Estimates for ideal, clean interfaces

a film of trigonal MgO$_2$H$_2$(0001) on orthorhombic GdAlO$_3$(110) was studied in ML-r2SCAN+rVV10, where its interface separation energy equals 1.4 J m⁻².
a film of trirutile MgSb$_2$O$_6$(001) on cubic ZnSe$_2$(100) was studied in ML-r2SCAN+rVV10, where its interface separation energy equals 1.3 J m⁻².
Within ML-r2SCAN+rVV10, C2/c Cu6Sn5(001) on F-43m CdTe(110) (remark: this method failed a lab check: work of separation) is found to have an interface separation energy of 0.7 J m⁻².
a film of Sb(0001) [R3̄m] on BaNiO₃(101̄0) [P6₃/mmc] was studied in ML-r2SCAN+rVV10 (remark: this method failed a lab check: work of separation), where its interface separation energy equals 0.3 J m⁻².
Within ML-r2SCAN+rVV10, I4/mmm Rb2HgO2(101) on Pnnm CaBr2(110) is found to have an interface separation energy of 0.2 J m⁻².
a film of hexagonal TiSe(10$\bar{1}$0) on rhombohedral SrZrN$_2$(10$\bar{1}$4) was studied in ML-r2SCAN+rVV10 (remark: this method failed a lab check: work of separation), where its interface separation energy equals 1.6 J m⁻².
Within ML-r2SCAN+rVV10, a film of B1 ErAs(100) on cubic NbO(100) is found to have an interface separation energy of 3 J m⁻².
a film of trigonal HfS$_2$(0001) on rhombohedral BiI$_3$(0001) was studied in ML-r2SCAN+rVV10, where its interface separation energy equals 0.2 J m⁻².
Pm-3m ZrIr3(110) on Pm-3m HfRu(110) was studied in ML-r2SCAN+rVV10, where its interface separation energy equals 5.2 J m⁻².
a film of CoGe(100) [C2/m] on Cs₂PtCl₆(111) [Fm3̄m] was studied in ML-r2SCAN+rVV10 (remark: this method failed a lab check: work of separation), where its interface separation energy equals 0.4 J m⁻².
Within ML-r2SCAN+rVV10, a film of β-Co(111) on tetragonal MgF$_2$(110) (remark: this method failed a lab check: work of separation) is found to have an interface separation energy of 0.6 J m⁻².
a film of orthorhombic BaPd(111) on tetragonal Sn(100) was studied in ML-r2SCAN+rVV10, where its interface separation energy equals 1.5 J m⁻².
a film of trigonal Ag$_2$F(10$\bar{1}$0) on TiO$_2$(101) [P4$_2$/mnm] was studied in ML-r2SCAN+rVV10 (remark: this method failed a lab check: work of separation), where its interface separation energy equals 1.2 J m⁻².
Fm-3m TaC(100) on Cc Ga2S3(010) was studied in ML-r2SCAN+rVV10 (remark: this method failed a lab check: work of separation), where its interface separation energy equals 0.8 J m⁻².
a film of antifluorite K$_2$S(111) on orthorhombic PbBr$_2$(001) was studied in ML-r2SCAN+rVV10, where its interface separation energy equals 0.4 J m⁻².
Al(111) deposited on ruthenium diboride-type RuB$_2$(110) was studied in ML-r2SCAN+rVV10 (remark: this method has passed no lab check, and failed one on pairs that react), where its work of interfacial separation per unit area equals 2.8 J m⁻².
a film of TiAl3-type NbGa$_3$(112) on hexagonal NiSb(10$\bar{1}$0) was studied in ML-r2SCAN+rVV10, where its interface separation energy equals 1.6 J m⁻².
Within ML-r2SCAN+rVV10, a film of tetragonal Ni$_3$P(100) on cubic RuAl(100) is found to have an interface separation energy of 5.1 J m⁻².
Within ML-r2SCAN+rVV10, Pnma SrRuO3(010) on Pm-3m Cu3Au(110) is found to have an interface separation energy of 2.3 J m⁻².
Within ML-r2SCAN+rVV10, Fm-3m Cs2TeBr6(100) on Fm-3m YN(100) is found to have an interface separation energy of 0.2 J m⁻².
Y(0001) deposited on rock salt-type NaF(110) was studied in ML-r2SCAN+rVV10 (remark: this method failed a lab check: a work of adhesion's change between two substrates), where its work of interfacial separation per unit area equals 0.9 J m⁻².
Within ML-r2SCAN+rVV10, a film of tetragonal Ti$_4$O$_5$(001) on α-V$_3$S(100) is found to have an interface separation energy of 2.7 J m⁻².
Within ML-r2SCAN+rVV10, a film of hexagonal Pd$_2$Ge(11$\bar{2}$1) on orthorhombic RuGa$_2$(111) (remark: this method failed a lab check: work of separation) is found to have an interface separation energy of 2.6 J m⁻².
a film of tetragonal Ni$_3$P(110) on cubic NbO(100) was studied in ML-r2SCAN+rVV10, where its interface separation energy equals 3.7 J m⁻².